Properties predicted by machine learning for real and hypothetical materials

When Ce on Pd's site in Nb2Pd3S8 in Pbam is calculated with ML-DD-RSH-CAM (remark: further charges may be stable), the (+/0) charge transition level above the VBM is 0.9 eV. When the (10-14) facet of BiZnPSe in #166 (from the bulk band edges) is calculated with ML-r²SCAN, the IP is 4.8 eV. When the (001) facet of La32TaNb3 in #8 is calculated with ML-r²SCAN, the electron work function is 2.9 eV. We ran ML-HSE06 + spin-orbit coupling on GaAs0.9375Sb0.0625/GaAs0.125P0.875 on GaAs(001) (remark: this method failed a lab check) and found that its ΔEv (GaAs0.9375Sb0.0625 relative to GaAs0.125P0.875) is 0.3 eV. We ran ML-HSE06 on HgIn2Te4 in I-4 and found that its predicted bandgap energy is 1.3 eV. We ran an ML model of a dielectric-dependent hybrid + spin-orbit coupling on PbTiO3/NaNbO3 on GdScO3(001) (remark: this method failed a lab check) and found that its ΔEv (PbTiO3 relative to NaNbO3) is 1.1 eV. When Sr2PdNiAs2 in #187 is calculated with ML-r²SCAN, the resistivity ρ at 300 K is 26 μΩ·cm. We ran ML-r2SCAN with HSE06 band edges on an oxygen self-interstitial in Li2HfO3 in #36 (remark: further charges may be stable) and found that its (+/0) charge transition level above the VBM is 0.9 eV.